Estimated by a model fitted to DFT

We ran ML-r²SCAN+rVV10 on body-centered cubic Mo (110)/β-TeO$_{3}$ (0001) (remark: this method failed a lab check: work of separation) and found that its ideal work of separation (W$_{sep}$) is 5.9 J/m^2.
When cubic NiAl (110)/CrSi2-type NbGe$_{2}$ (10$\bar{1}$0) is calculated with ML-r²SCAN+rVV10, the ideal work of separation (W$_{sep}$) is 2.5 J/m^2.
When tetragonal Sn (100)/hexagonal HfB$_{2}$ (0001) is calculated with ML-r²SCAN+rVV10, the ideal work of separation (W$_{sep}$) is 3.21 J/m^2.
When orthorhombic perovskite SrNbO$_{3}$ (010)/monoclinic Cu$_{6}$Sn$_{5}$ (001) is calculated with ML-r²SCAN+rVV10, the ideal work of separation (W$_{sep}$) is 1.71 J/m^2.
When CsCl-type TbMg (100)/tetragonal Pd$_{4}$Se (110) is calculated with ML-r²SCAN+rVV10, the ideal work of separation (W$_{sep}$) is 4.13 J/m^2.
We ran ML-r²SCAN+rVV10 on In (101)/rutile-structured MgF$_{2}$ (101) (remark: this method failed a lab check: a work of adhesion's change between two substrates) and found that its separation work is 0.29 J/m^2.
When body-centered cubic Na (110)/hexagonal PbI$_{2}$ (0001) [4H polytype] is calculated with ML-r²SCAN+rVV10 (remark: this method failed a lab check: work of separation), the ideal work of separation (W$_{sep}$) is 0.21 J/m^2.
We ran ML-r²SCAN+rVV10 on I4/mcm CuAl2(110) on R-3c AlF3(0001) (remark: this method failed a lab check: work of separation) and found that its ideal work of separation (W$_{sep}$) is 0.55 J/m^2.
We ran ML-r²SCAN+rVV10 on Pnma NiSi(001) on Pnma Sr2Si(001) (remark: this method failed a lab check: work of separation) and found that its ideal work of separation (W$_{sep}$) is 1.93 J/m^2.
When trigonal GeO$_{2}$ (01$\bar{1}$1)/cubic BN (110) is calculated with ML-r²SCAN+rVV10, the ideal work of separation (W$_{sep}$) is 1.48 J/m^2.
We ran ML-r²SCAN+rVV10 on tetragonal TaMoN (001)/A15 Cr$_{3}$Si (100) and found that its ideal work of separation (W$_{sep}$) is 3.37 J/m^2.
We ran ML-r²SCAN+rVV10 on RuAl (110)/orthorhombic perovskite-structured CaZrO$_{3}$ (001) (remark: this method failed a lab check: a work of adhesion's change between two substrates) and found that its separation work is 1.49 J/m^2.
We ran ML-r²SCAN+rVV10 on antifluorite Ir$_{2}$P (111)/orthorhombic GeSe (100) (remark: this method failed a lab check: work of separation) and found that its ideal work of separation (W$_{sep}$) is 1.57 J/m^2.
When orthorhombic Ti$_{6}$Ge$_{5}$ (010)/cubic Nb$_{3}$Ge (100) is calculated with ML-r²SCAN+rVV10, the ideal work of separation (W$_{sep}$) is 3.98 J/m^2.
We ran ML-r²SCAN+rVV10 on cubic LaMg (100)/NaCl-type InTe (111) and found that its ideal work of separation (W$_{sep}$) is 2.41 J/m^2.
When cubic Fe (110)/marcasite-type NiSb$_{2}$ (110) is calculated with ML-r²SCAN+rVV10, the ideal work of separation (W$_{sep}$) is 3.25 J/m^2.